Compound & Space group & Case & Method & Remark & Result \\
\hline
Zn0.375Cd0.625Se/InAs0.75Sb0.25 on CdSe(001) & - & - & ML-HSE06 with spin–orbit coupling & this method failed a lab check & E$_v$(Zn$_{0.375}$Cd$_{0.625}$Se) - E$_v$(InAs$_{0.75}$Sb$_{0.25}$) -1.00 eV \\
Cl in Al at 450 K & - & - & ML-r2SCAN & - & grain boundary segregation free energy -1.41 eV \\
LiSrTa$_2$O$_6$F & Imma, No. 74 & - & ML-r2SCAN & without LO-TO splitting & ω$_{max}$(Γ) 927 cm^-1 \\
Ba$_3$In$_6$Te$_6$Se$_2$S$_4$ & F222, No. 22 & - & ML-r2SCAN+rVV10 & - & hole eff. mass 0.96 m0 \\
PbCr3O7 & R-3 & - & ML-r2SCAN+U & - & rigidity modulus 38.5 GPa \\
Pm-3n V3Sb(110) on Pm-3m BaZrO3(100) & - & - & ML-r2SCAN+rVV10 & this method failed a lab check & work of separation per unit area 2.72 J/m2 \\
Ta(111)/ML Sb$_2$Te$_3$ junction & - & - & ML-r2SCAN+rVV10 with HSE06 band edges & this method failed a lab check & electron barrier height 0.02 eV \\
Ba$_2$MgRh$_4$Ga$_3$ & P-4m2, No. 115 & - & ML-r2SCAN & - & unscreened plasma frequency 3.15 eV \\
film of ReO$_3$ on Si(111) & - & - & ML-r2SCAN with HSE06 band edges & this method failed a lab check & electron barrier height 0.55 eV \\
amorphous Al$_{22}$B$_{9.7}$Si$_{6.9}$O$_{61.4}$ & - & - & ML-r2SCAN & a learned potential made the glass & static relative permittivity 6.17 \\
NaBiMgO4 & Imma & (301) surface & ML-r2SCAN & - & ionization potential 5.65 eV \\
EuCr5P2O15 & C2/m & - & ML-PBEsol+U & without LO-TO splitting & ω$_{max}$(Γ) 1018 cm^-1 \\